Surrogate-model predictions

The Fe_Ge-S_O complex in quartz-type GeO2 was studied in estimated HSE06, where its association energy for Fe_Ge(+1) + S_O(+2) → Fe_Ge–S_O(+3) equals 0.88 eV.
Within estimated HSE06, one O atom in an interstitial position next to Na at an interstitial site in germanium is found to have a binding energy (positive if they attract) (Fermi level at the conduction band's bottom) of 0.37 eV.
Substitutional B on the Hf site directly beside Li on the Hf sublattice in Hf0.5Zr0.5O2 in hafnia's polar orthorhombic form, with Hf and Zr in alternate (001) planes was studied in ML-estimated HSE06, where its charge-conserving binding energy for B_Hf(-1) + Li_Hf(-1) → B_Hf–Li_Hf(-2) equals 1.08 eV.
Within ML-HSE06, the Bi_Si-P_Ge complex in zinc-blende SiGe (an ordered alloy) is found to have a stabilization energy of the pair in Bi_Si(+1) + P_Ge(+1) → Bi_Si–P_Ge(+2) of -0.26 eV.
Within ML-predicted HSE, a silicon dopant on a hafnium site neighboring vanadium at an interstitial site in orthorhombic HfO₂ (hafnium oxide) in Pca2₁ is found to have a pairing energy (isolated defects minus complex) for neutral pair from neutral constituents of 1.26 eV.
O occupying one P site and one Li atom in place of a host Ga atom on neighbouring sites in zinc-blende GaP was studied in estimated HSE06, where its binding energy with pair and constituents neutral equals 2.87 eV.
Within surrogate HSE06, Cd on Ce's site next to interstitial Be in ceria (CeO2) in Fm-3m is found to have a charge-conserving binding energy for Cd_Ce(-2) + Be_i(+2) → Cd_Ce–Be_i(0) of 1.43 eV.
Within surrogate HSE06, the nearest-neighbour configuration of substitutional Na on the Ga site and the Li interstitial in ZB GaAs is found to have a binding energy (positive if they attract) (between neutral defects) of 1.82 eV.
The nearest-neighbour configuration of interstitial K and Nb at a site normally held by B in zinc-blende BN was studied in ML-estimated HSE06, where its complex binding energy for total charge 0 equals 1.79 eV.
C replacing a P atom next to a Fe_i interstitial in zinc-blende InP was studied in estimated HSE06, where its binding energy at E_F = the conduction band's bottom equals 0.28 eV.
Within ML-predicted HSE06, a nearest-neighbor pair of Ti at a Sn site and Ga on the Sn site in litharge-type SnO is found to have an energy gain upon Ga_Sn(-1) + Ti_Sn(0) → Ga_Sn–Ti_Sn(-1) of -0.01 eV.
Within estimated HSE06, substitutional B on the Si site as a nearest neighbour of interstitial K in sinoite (Si2N2O) is found to have a binding energy of the neutral pair of 6.08 eV.
Within estimated HSE06, Al on Zr's site next to Li on Zr's site in ZrSiO4 in I41/amd is found to have an energy lowering upon pairing, Al_Zr(0) + Li_Zr(+1) → Al_Zr–Li_Zr(+1) of 1.01 eV.
The Ga_N-Sn_Si pair in beta-Si3N4 was studied in surrogate HSE06, where its charge-conserving binding energy for Ga_N(+1) + Sn_Si(0) → Ga_N–Sn_Si(+1) equals 0.9 eV.
The Si_Zn-K_i pair in ZnTe in F-43m was studied in ML-estimated HSE06, where its pair binding energy (Si_Zn(0) + K_i(+1) → Si_Zn–K_i(+1)) equals 0.37 eV.
Within ML-predicted HSE06, a Re_Ga substitution next to a Te_As substitution in In0.5Ga0.5As, with In and Ga in alternate (001) planes (the real alloy is mostly random) is found to have a binding energy evaluated at the conduction band's bottom of 0.22 eV.
Within estimated HSE06, the nearest-neighbour configuration of a single K interstitial and one Y atom in place of a host Ga atom in beta-Ga2O3 is found to have a binding energy (positive if they attract) (between neutral defects) of 0.1 eV.
A complex of a Na atom occupying a Cu site and W in place of one Cu atom in cuprite Cu2O was studied in ML-estimated HSE06, where its stabilization energy of the pair in Na_Cu(0) + W_Cu(-1) → Na_Cu–W_Cu(-1) equals 0.01 eV.
A single Sn atom replacing Si in the first coordination shell of Sn on the Si sublattice in α-quartz SiO2 was studied in ML-HSE06, where its pair binding energy at total charge -1 equals 0.13 eV.
As on Zn's site next to C on Zn's site in wurtzite ZnO in P63mc was studied in ML-estimated HSE06, where its reaction energy gain for As_Zn(+3) + C_Zn(+2) → As_Zn–C_Zn(+5) equals -1.39 eV.
A substitutional B impurity complexed with vanadium at an interstitial site in Si was studied in ML-predicted HSE06, where its association energy (B_Si′ + vanadium_i^{••} ⇌ (B_Si–vanadium_i)^{•}, > 0 is attractive) equals 0.96 eV.
Within ML-HSE06, the nearest-neighbour configuration of C occupying one O site and Ga occupying one Ti site in rutile TiO2 is found to have a fixed-charge binding energy for C_O(-2) + Ga_Ti(-1) → C_O–Ga_Ti(-3) of 0.02 eV.
Within ML-HSE06, an interstitial O atom directly beside the H interstitial in w-AlN is found to have a binding energy (positive if they attract) (H_i(+1) + O_i(0) → H_i–O_i(+1)) of 0.78 eV.
A F_i interstitial paired with a Mn_i interstitial in wurtzite GaN in P63mc was studied in ML-predicted HSE06, where its pair binding energy at total charge -1 equals 0.48 eV.